All results below come from a machine-learned surrogate that estimates what the named method would give; none is a calculation or measurement. Some random noise has been added.

With the surrogate HSE06 functional, the defect-defect binding energy for the W_Ga substitutional defect with an empty As lattice site as its nearest neighbour in InGaAs2 (remark: all defects neutral) works out to about 0.2 eV.
With exchange and correlation described by surrogate HSE06, the defect-defect binding energy for the 1NN complex of an extra Ru atom between lattice sites with Sb occupying one As site in BAs (F-43m) (remark: all defects neutral) is 0.15 eV.
At the surrogate HSE06 level, the pair dissociation energy (energy needed to split the neutral pair into isolated neutral defects) for the nearest-neighbour pair of one Ti atom in place of a host W atom and one Cl atom in place of a host S atom in monolayer WS2 is 2.7 eV.
For a single H atom replacing O with interstitial O as its nearest neighbour in fluorite CeO2, the surrogate HSE06 defect-pair binding energy (all species neutral, positive for attraction) is 2.85 eV.
In the surrogate HSE06 description of Bi substituting for Zn with Si at a site normally held by O as its nearest neighbour in ZnO (P63mc), the binding energy (cost of moving the two defects far apart, all species neutral) is 2.55 eV.
Evaluating the binding energy (energy released when two neutral defects form a neutral pair) for a pair of adjacent defects in zinc-blende ZnS comprising the Ge-on-Zn substitution and substitutional F on the S site with surrogate HSE06 gives 2.1 eV.
If you need the binding energy (neutral pair relative to its separate neutral parts, positive if bound) for a complex of Zn occupying one Ga site and N substituting for O at nearest-neighbour separation in β-Ga2O3, surrogate HSE06 gives 1.03 eV.
Density functional theory with surrogate HSE06 puts the neutral complex binding energy for one Pd atom in an interstitial position with Mo at an interstitial site as its nearest neighbour in AlAs at 0.75 eV.
Going by surrogate HSE06, the pair stabilization energy (energy saved by combining two neutral defects into a neutral complex) for substitutional P on the Ca site adjacent to a single Te atom replacing F in CaF2 (Fm-3m) should be 6.4 eV.
